ML estimates

When the Ta_In defect in InAlI₃ (space group P2₁/c) is calculated with ML-DD-RSH-CAM (remark: further charges may be stable), the (0/1-) acceptor level above the valence band is 2.9 eV.